Surrogate-model predictions

estimated HSE06 predicts that a defect pair of a substitutional In impurity at the Ga site and a substitutional P impurity at the Ga site in monoclinic Ga2O3 (remark: shallow levels aren't counted) has a (+2/0) CTL above the VBM of 3.67 eV.